Machine-learning estimates, not calculations

Compound & Theory & Remark & Work of separation [J m-2] \\
\hline
Fm-3m Pd(110) on Pm-3m HfIr3(111) & surrogate r²SCAN+rVV10 & - & 4.1 \\
AgGaS2 (110)/Li2O (111) interface & surrogate r²SCAN+rVV10 & - & 0.3 \\
C2/m Ga2O3(100) on R-3m CaUO4(01-12) & surrogate r²SCAN+rVV10 & - & 0.8 \\
CuPN2 (101)/RbCl (100) interface & surrogate r²SCAN+rVV10 & - & 0.8 \\
Nb6C5 (110)/LaRh2 (100) interface & surrogate r²SCAN+rVV10 & - & 3.6 \\
I4/mmm Gd2BiO2(001) on P-6m2 LiPd(0001) & surrogate r²SCAN+rVV10 & - & 3 \\
ZrRu (110)/NaRhO2 (0001) interface & surrogate r²SCAN+rVV10 & this method failed a lab check: work of separation & 0.9 \\
tetragonal BaTiO3 (110)/InGaAs2 (112) [zincblende (110)] interface & surrogate r²SCAN+rVV10 & - & 1.1 \\
Ta3S2 (010)/SrGeO3 (11-1) interface & surrogate r²SCAN+rVV10 & this method failed a lab check: work of separation & 0.5 \\
HfPdSn (110)/KLaO2 (10-14) interface & surrogate r²SCAN+rVV10 & - & 1.3 \\
Nb3Si (100)/BaPd (111) interface & surrogate r²SCAN+rVV10 & - & 2.1 \\
SrHg (100)/Al (110) interface & surrogate r²SCAN+rVV10 & - & 1.7 \\